Estimates, from a fitted model

For each compound: ML-estimated band gap E_g [eV]; ML-estimated Debye temperature [K]; ML-estimated point of fusion [K]
Cs2HgS0.05Se1.95, 2.83, 107, 868
CuHgAgTe0.8SnS3.2, 0.88, 194, 999
potassium thallium selenide (K1.7Tl0.3Se3), 1.48, 165, 689
neodymium zinc arsenide (NdZn3As3), 0.35, 290, 1406
Bi1.4Gd0.6ClIO2, 2.15, 188, 1101
Cs2SI6, 1.59, 105, 738
AgBiSe0.97S0.03O, 0.99, 211, 1153
TiAgP2Se6, 0.95, 175, 930
Cu7S0.25TeISe4.75, 1.01, 205, 1001
lutetium thulium vanadium sulfide (Lu0.41Tm0.59VS4), 1.45, 259, 1452
K4PbSe3, 1.91, 158, 1030
Tl0.98Li0.02As3PbS6, 1.79, 179, 745
barium dysprosium lutetium telluride (BaDy1.96Lu0.04Te4), 1.35, 180, 1710
strontium magnesium gallium nitride (SrMg2GaN3), 2.66, 503, 1589
magnesium silver tin oxide (MgAg2SnO4), 2.50, 330, 1538
Sr0.05Nb1.95Pb1.83O6.39, 3.26, 313, 1463